Estimates, from a fitted model

# ML-estimated Vickers hardness [gigapascals]; ML-estimated highest zone-centre phonon frequency [cm⁻¹]; ML-estimated enthalpy of formation from the elements [eV per atom]
Cu2PPt | 3.3, 356, -0.27
LuTaB4 | 22, 847, -0.86
SiTa2O7 | 11, 1172, -3.04
Na5N7 | 1.5, 1740, -0.08
Sr2YSbO6 | 7.4, 743, -3.03
Ag1.99Cu0.01Zn0.96Fe0.04GeS4 | 2.5, 383, -0.49
H3BrO2 | 0.70, 2682, -0.55
Sm6CrIn3B7 | 6.3, 650, -0.53
SrErAgS3 (space group #63) | 2.3, 278, -1.84
AsIrPd | 3.7, 265, -0.35
Pt2.529Ir0.012Fe0.47Ni0.962Cu0.027 | 3.0, 240, -0.16
GaNbZr | 7.9, 258, -0.49
Sr3Li2Sm6Sn4Ir4 | 4.2, 278, -0.69
ScZr2 | 1.6, 204, -0.09
PrSmCd2 | 1.4, 127, -0.40
GeLaCuS3 (space group #62) | 3.0, 356, -1.19
Al3Si2 | 4.7, 398, -0.03
HFe | 5.9, 1039, -0.01
SmMgSi | 4.6, 328, -0.62
Bi3Y13O24 | 7.7, 647, -3.32
Zr3As4 | 6.3, 272, -1.14
Pd0.16Rh0.84 | 1.0, 241, 0.00
Y2GdTaO7 | 9, 858, -3.73
Pb2Bi2O2Se3 (space group P-3m1) | 0.9, 405, -0.78